Sr2SnGeSe2S2 [Pnma]
functional: ML-r²SCAN+rVV10
vibrational Helmholtz free energy at 200 K: -4.5 meV atom⁻¹

RhSbTe [P213, No. 198]
functional: ML-r2SCAN meta-GGA
vibrational Helmholtz free energy at 200 K: 6.0 meV atom⁻¹

InZnON [Pca21, No. 29]
functional: ML-r2SCAN meta-GGA
vibrational Helmholtz free energy at 200 K: 45.7 meV atom⁻¹

Rb2KVO4 [P21/m]
functional: ML-r2SCAN meta-GGA
vibrational Helmholtz free energy at 200 K: 27.8 meV atom⁻¹

VCuCs2S4 [Fddd, No. 70]
functional: ML-r²SCAN+rVV10
vibrational Helmholtz free energy at 200 K: 6.3 meV atom⁻¹

Zr2Se5S [Pnna, No. 52]
functional: ML-r²SCAN+rVV10
vibrational Helmholtz free energy at 200 K: 7.0 meV atom⁻¹

Sr2SbGeO6 [P21/c, No. 14]
functional: ML-r2SCAN meta-GGA
vibrational Helmholtz free energy at 200 K: 41.5 meV atom⁻¹

Ba4CoRuO8 [Cmmm]
functional: ML-r²SCAN+U
vibrational Helmholtz free energy at 200 K: 33.5 meV atom⁻¹

Sr3PRhO6 [R-3c, No. 167]
functional: ML-r2SCAN meta-GGA
vibrational Helmholtz free energy at 200 K: 50.2 meV atom⁻¹

Ca14SiGe8O32 [P-4, No. 81]
functional: ML-r2SCAN meta-GGA
vibrational Helmholtz free energy at 200 K: 56.6 meV atom⁻¹

GaBaCu2Se4 [I-4, No. 82]
functional: ML-r2SCAN meta-GGA
vibrational Helmholtz free energy at 200 K: -8.5 meV atom⁻¹

PbSbO2F [Cmcm, No. 63]
functional: ML-r2SCAN meta-GGA
vibrational Helmholtz free energy at 200 K: 21.7 meV atom⁻¹

Ag6Ge5Bi5Te9 [P-1, No. 2]
functional: ML-r²SCAN+rVV10
vibrational Helmholtz free energy at 200 K: -28.0 meV atom⁻¹

PbFeCu2S4 [I-42m, No. 121]
functional: ML-r2SCAN meta-GGA
vibrational Helmholtz free energy at 200 K: 7.0 meV atom⁻¹

MnCs4Br6 [R-3c, No. 167]
functional: ML-r²SCAN+U+rVV10
vibrational Helmholtz free energy at 200 K: -34.6 meV atom⁻¹

Cu2MgSrS4O12 [P-1, No. 2]
functional: ML-r2SCAN meta-GGA
vibrational Helmholtz free energy at 200 K: 67.1 meV atom⁻¹